ML-r²SCAN+rVV10 with HSE06 band edges predicts that cubic TiPtSn(110) covered by tetragonal Mo$_3$B$_2$(110) (remark: this method failed a lab check) has a Schottky barrier height for electrons of 0.71 eV.